Machine-learning estimates, not calculations

Calculations on Sc at the Hf position next to Be at the Hf position in ferroelectric orthorhombic HfO2 with estimated DFT-HSE06 yield an association energy for Be_Hf^+1 + Sc_Hf^-1 → (Be_Hf-Sc_Hf)^0 (energy cost of separating the pair) of 0.95 eV.

With ML-predicted DFT-HSE06, we obtain for Mo on Ga's site next to Si on Ga's site in β-Ga2O3 in C2/m (remark: shallow levels aren't counted) an ε(+1/+2) − Ev of 2.81 eV.

With estimated DFT-HSE06, we obtain for Ca at the Al position next to C at the Al position in AlN an association energy for C_Al^-2 + Ca_Al^-1 → (C_Al-Ca_Al)^-3 (energy cost of separating the pair) of 0.02 eV.

Calculations on Na in an interstitial position next to Hf at the Ga position in GaAs with ML-DFT-HSE06 yield an association energy for Fermi energy at the valence band edge (energy cost of separating the pair) of -0.24 eV.

Calculations on Li in an interstitial position next to F in an interstitial position in low quartz (SiO2) with estimated DFT-HSE06 (remark: shallow levels aren't counted) yield an ε(0/+1) − Ev of 0.77 eV.

Calculations on Ti on Ga's site next to interstitial Li in wurtzite GaN in P63mc with ML-DFT-HSE06 yield an association energy for Ti_Ga^0 + Li_i^+1 → (Ti_Ga-Li_i)^+1 (energy cost of separating the pair) of 0.16 eV.

With ML-DFT-HSE06, we obtain for Fe at the In position next to C at the O position in bixbyite In2O3 an association energy for C_O^+4 + Fe_In^-1 → (C_O-Fe_In)^+3 (energy cost of separating the pair) of 2.53 eV.

Calculations on interstitial Si next to Fe in an interstitial position in Si with ML-estimated DFT-HSE06 (remark: shallow levels aren't counted) yield an ε(+1/+2) − Ev of 0.15 eV.

Calculations on Fe in an interstitial position next to Cl at the C position in 4H-SiC in P63mc with surrogate DFT-HSE06 yield an association energy for Cl_C^-1 + Fe_i^0 → (Cl_C-Fe_i)^-1 (energy cost of separating the pair) of 1.06 eV.

Calculations on Nb at the Al position next to Fe at the Al position in α-Al2O3 in R-3c with ML-estimated DFT-HSE06 (remark: shallow levels aren't counted) yield an ε(-2/-1) − Ev of 7.15 eV.

Calculations on Y on Si's site next to interstitial Cr in zinc-blende SiGe in F-43m (an ordered alloy) with ML-DFT-HSE06 yield an association energy for Y_Si^-1 + Cr_i^0 → (Y_Si-Cr_i)^-1 (energy cost of separating the pair) of 0.43 eV.

With estimated DFT-HSE06, we obtain for Mn in an interstitial position next to C at the As position in c-BAs an association energy for neutral defects (energy cost of separating the pair) of 2.29 eV.

With ML-predicted DFT-HSE06, we obtain for a substitutional In atom next to a substitutional Al atom in cubic diamond (C) an association energy for Al_C^0 + In_C^0 → (Al_C-In_C)^0 (energy cost of separating the pair) of 3.93 eV.

With ML-DFT-HSE06, we obtain for Be in an interstitial position next to the O vacancy in tetragonal rutile SnO2 (remark: shallow levels aren't counted) an ε(+2/+4) − Ev of 1.5 eV.

Calculations on Co in an interstitial position next to C at the O position in anatase TiO2 in I41/amd with ML-estimated DFT-HSE06 yield an association energy for C_O^0 + Co_i^+1 → (C_O-Co_i)^+1 (energy cost of separating the pair) of 0.85 eV.

Calculations on the Ti–vacancy pair moving on the Ge sublattice in Ge (doubly negative) with ML-estimated DFT-HSE06 yield a migration barrier of 1.47 eV.

Calculations on Fe at the Hf position next to B at the Hf position in HfZrO4 in Pc (long-range-ordered alloy) with estimated DFT-HSE06 (remark: shallow levels aren't counted) yield an ε(-3/-2) − Ev of 3.37 eV.